# Output of a DFT surrogate for possibly hypothetical materials (not calculations)

With ML-r2SCAN, we obtain for HgSb2 [Pna21] a high-frequency dielectric constant of 16.7.
Calculations on Ta3Cu6Ag3Po8Se4 [P-42m] with ML-r2SCAN yield an ion-clamped dielectric constant (r²SCAN) of 8.7.
With ML-r2SCAN and r2SCAN+rVV10, we obtain for Ge3Se4S2 [P3m1] a high-frequency dielectric constant of 9.4.
Calculations on Ba2Zr7O16 [R-3] with ML-HSE06 yield a high-frequency dielectric constant of 4.28.
With ML-r2SCAN+U and HSE06, we obtain for MgMnVF6 [P42nm] a high-frequency dielectric constant of 2.21.
Calculations on lead chlorapatite (Pb5(PO4)3Cl) with ML-HSE06 yield a high-frequency dielectric constant of 3.87.
Calculations on Hg3S2F2 [I213] with ML-HSE06 yield a high-frequency dielectric constant of 4.84.
Calculations on CaZnMo2S10 [P21/m] with ML-r2SCAN yield an ion-clamped dielectric constant (r²SCAN) of 6.67.